Values estimated by a neural network for materials that may not exist

According to ML-r²SCAN with HSE06 band edges, ErBi on BAs(001) (remark: this method failed a lab check; 4f levels left out) has an n-type barrier height of 1.22 eV.